Compound & Symmetry & Functional & ΔEf [eV per atom] \\
\hline
C14H26N4O8S & P1, no. 1 & ML-r²SCAN+rVV10 & -0.43 \\